Estimates, from a fitted model

Columns: ML-estimated heat of formation [eV atom⁻¹]; ML-estimated mean atomic volume [Å³/atom]
Pa<sub>2</sub>FeBr<sub>3</sub>Cl<sub>10</sub>: -1.66, 29.9
ThMg<sub>5</sub>: -0.04, 25.2
BaLu<sub>2</sub>Am<sub>6</sub>O<sub>13</sub>: -3.57, 14.95
UCo<sub>4</sub>Al<sub>8</sub> (I4/mmm): -0.46, 14.49
Zr<sub>1.4</sub>U<sub>1.6</sub>O<sub>6</sub>: -3.73, 12.97
U1.5Ti1.5O6: -3.53, 12.50
PaF<sub>4</sub> (I4<sub>1</sub>/amd): -4.04, 14.22
USi<sub>4</sub>: -0.32, 17.04
U3In: -0.09, 23.6
UMn<sub>2</sub>O<sub>6</sub>: -2.64, 11.76
CoGa<sub>2</sub>Th: -0.57, 18.48
U<sub>0.85</sub>Mn<sub>0.15</sub>O<sub>2</sub>: -3.50, 13.58
NpCu<sub>2</sub>: -0.08, 17.17
PoS<sub>2</sub>: -0.05, 25.9
UMn2B2: -0.46, 11.73
UVO<sub>4</sub>: -3.20, 12.49